A fitted model's guesses for known or invented materials (not first-principles results).

When BaSi₃Mo₆O₁₈ (No. 148) (temperature: 300) is calculated with ML-DFT-r2SCAN, the mean lattice thermal conductivity with one isotope of each element at 300 K by the Boltzmann equation in r2SCAN is 6.2 W/(m K).

When a film of TiN(001) on V₂O₅(001) (shcherbinaite structure) is calculated with ML-r²SCAN+rVV10 with HSE06 band edges, the electron barrier is 0.44 eV.

We ran ML-DFT-r2SCAN on strontium oxide (Sr₅O₃) (No. 166) and found that its bulk modulus is 38.4 GPa.

When BaGeAs₂ (No. 64) is calculated with ML-DFT-r2SCAN, the electron effective mass is 0.42 m_e.

We ran ML-DFT-r2SCAN on BaGe₅O₁₂(001) surface (No. 3) and found that its surface energy is 1.02 J/m2.

We ran ML-DFT-r2SCAN on Tc in the Mo matrix (T = 650 K) and found that its free energy of segregation to grain boundaries is -0.36 eV.

We ran ML-DFT-r2SCAN on niobium cobalt boride (Nb₂Co₂₁B₆) (No. 51) and found that its plasma frequency is 2.36 eV.

When Nd on the Y site in YAsS₃ (No. 62) (growth conditions most conducive to defect formation) is calculated with ML-r²SCAN+rVV10 with HSE06 band edges (remark: further charges may be stable), the formation energy with Fermi level in mid gap is 0.17 eV.